Estimated by a model fitted to DFT

Within ML-predicted r2SCAN+rVV10, cubic LuRh2(100) deposited on tetragonal BaO2(001) (remark: this method failed a lab check: work of separation) is found to have a work of separation (WoS) of 3.1 J m⁻².
orthorhombic perovskite SrNbO3(101) deposited on cementite-type Cr3C(011) was studied in ML-predicted r2SCAN+rVV10, where its work of separation (WoS) equals 3.5 J m⁻².
Within ML-predicted r2SCAN+rVV10, cubic Sc3InN(100) deposited on tetragonal YB4(001) is found to have a work of separation (WoS) of 4.1 J m⁻².
CrSi2-type TaGe2(10-11) deposited on WC-type ZrTe(10-11) was studied in ML-predicted r2SCAN+rVV10, where its work of separation (WoS) equals 2.5 J m⁻².
Within ML-predicted r2SCAN+rVV10, 3C-Ag(111) deposited on hexagonal Na3P(0001) (remark: this method failed a lab check: work of separation) is found to have a work of separation (WoS) of 0.8 J m⁻².
tetragonal MoB(001) deposited on orthorhombic Na2PtO2(011) was studied in ML-predicted r2SCAN+rVV10 (remark: this method failed a lab check: work of separation), where its work of separation (WoS) equals 0.9 J m⁻².
cubic Mo3Ge(111) deposited on cubic LaMg2(111) was studied in ML-predicted r2SCAN+rVV10, where its work of separation (WoS) equals 3 J m⁻².
Sc(0001) on BaO(110) (rock salt structure) was studied in ML-predicted r2SCAN+rVV10 (remark: this method failed a lab check: a work of adhesion's change between two substrates), where its interfacial cleavage energy equals 2.1 J m⁻².